Machine-learning estimates, not calculations

crystal & space group & case & theory & migration barrier [eV] \\
\hline
diamond-cubic C & - & diffusion of carbon-site palladium via carbon vacancies, -2 charge state & surrogate DFT-HSE06 & 8.15 \\
rutile GeO$_{2}$ & - & sulfur interstitial migration, -2 charge state & ML-predicted DFT-HSE06 & 0.75 \\
TiO2 & I41/amd & F migration by the vacancy mechanism, anatase, on O's site, paired with a vacancy of O, charge +1 & ML-estimated DFT-r2SCAN & 2.34 \\
ordered ferroelectric Hf$_{0.5}$Zr$_{0.5}$O$_{2}$ & - & iron interstitial migration, neutral & ML-DFT-HSE06 & 1.6 \\
Si & - & aluminum interstitial migration, neutral & ML-predicted DFT-HSE06 & 1.35 \\
bixbyite Sc$_{2}$O$_{3}$ & - & iron interstitial migration, neutral & ML-predicted DFT-r2SCAN & 0.73 \\
GaP & - & fluorine interstitial migration, +1 charge state & ML-predicted DFT-HSE06 & 1.94 \\
orthorhombic YF$_{3}$ & - & boron interstitial migration, -1 charge state & ML-predicted DFT-r2SCAN & 0.99 \\
rock-salt TiC & - & diffusion of titanium-site zirconium via titanium vacancies & surrogate DFT-r2SCAN & 5.18 \\
ZnTe & - & diffusion of zinc-site lanthanum via zinc vacancies, -1 charge state & ML-estimated DFT-r2SCAN & 1.65 \\
CdTe & F-43m & vanadium migration by the interstitial mechanism, zinc-blende, charge +3 & ML-DFT-r2SCAN & 0.95 \\
monoclinic HfO$_{2}$ & - & palladium interstitial migration, neutral & surrogate DFT-r2SCAN & 2.32 \\